| formula | symmetry | case | method | result |
|---|---|---|---|---|
| (10-10) hexagonal Mg3Ca2Li surface | P63/mmc | - | ML-RPBE | RPBE adsorption energy of CO -0.91 eV |
| (11-21) hexagonal FeZr2Hf6 surface | P-62m | - | ML-DFT (r2SCAN) | ΔE_ads(CO) at the r²SCAN level -3.70 eV |
| (210) cubic InNi4Y surface | F-43m | - | ML-DFT (r2SCAN) | E_ad of C using r²SCAN 1.79 eV |
| (101) tetragonal CrAlPtO6 surface | P42nm | - | ML-RPBE | DFT (RPBE) adsorption energy for O* 2.32 eV |
| (111) cubic GaCoGe surface | F-43m | - | ML-RPBE | RPBE adsorption energy of OH -0.09 eV |
| In3ScN4 | Cm | (010) surface | an ML model of the study of adsorption in HSE06 (starting from r2SCAN's structures) | E_ads of CO (HSE06) -1.21 eV |
| (211) cubic TiZr3N4 surface | Pm-3m | - | an ML model of the study of adsorption in HSE06 (starting from r2SCAN's structures) | adsorption energy E_ads of N at the HSE06 level -0.32 eV |
| (111) monoclinic Ba2Zr2N3 surface | C2/m | - | ML-DFT (r2SCAN) | E_ad of H using r²SCAN -1.07 eV |
| CaTi4BeBi2As3 | Pm | (010) surface | ML-RPBE | DFT (RPBE) adsorption energy for H* -0.65 eV |
| (10-11) hexagonal ZnInY surface | P63/mmc | - | ML-RPBE | DFT (RPBE) adsorption energy for O* -1.87 eV |
| U2Pa3Fe10Pb5O40 | P1 | (1-10) surface | an ML model of the study of adsorption in HSE06+D4 (starting from r2SCAN's structures) | ΔE_ads of H (HSE06-D4) -2.60 eV |
| (100) cubic GaFe3 surface | Pm-3n | - | ML-RPBE | RPBE adsorption energy of OH -0.52 eV |
| (100) orthorhombic CuSiSe surface | Pbcn | - | an ML model of the study of adsorption in HSE06+D4 (starting from r2SCAN's structures) | ΔE_ads of H (HSE06-D4) 0.80 eV |
| (100) monoclinic Cu2Y4S surface | C2/m | - | an ML model of the study of adsorption in HSE06 (starting from r2SCAN's structures) | E_ads of CH3 (HSE06) -0.18 eV |
| (130) orthorhombic Sc2Te2N3 surface | Cmmm | - | an ML model of the study of adsorption in HSE06+D4 (starting from r2SCAN's structures) | ΔE_ads of O (HSE06-D4) 0.43 eV |
| SrIrBi2 | P4/nmm | (101) surface | ML-RPBE | RPBE adsorption energy of CO -1.45 eV |